Estimates for ideal, clean interfaces

We ran ML-estimated r²SCAN+rVV10 on ZnAl₂Se₄ (100) on top of CaGeN₂ (001) and found that its work of separation is 1.48 J/m2.

When Pd₃P₂S₈ (0001) on top of KN₃ (100) is calculated with ML-estimated r²SCAN+rVV10, the work of separation is 0.15 J/m2.

We ran ML-estimated r²SCAN+rVV10 on Pbca PdSe2(001) on Pm-3m Mg3NF3(100) and found that its work of separation is 0.55 J/m2.

We ran ML-estimated r²SCAN+rVV10 on Na (100) on top of LiGa (110) and found that its work of separation is 0.8 J/m2.

We ran ML-estimated r²SCAN+rVV10 on CrO₂ (100) on top of BaSb₂O₆ (112̄0) (remark: this method failed a lab check: work of separation) and found that its work of separation is 1.26 J/m2.

When TaB (001) on top of MgCu₂ (111) is calculated with ML-estimated r²SCAN+rVV10, the work of separation is 3.89 J/m2.

When RuO₂ (110) on top of RbCaF₃ (110) is calculated with ML-estimated r²SCAN+rVV10 (remark: this method failed a lab check: work of separation), the work of separation is 1.44 J/m2.

When P-421m BaSe3(100) on R-3 ZnPdF6(0001) is calculated with ML-estimated r²SCAN+rVV10, the work of separation is 1.61 J/m2.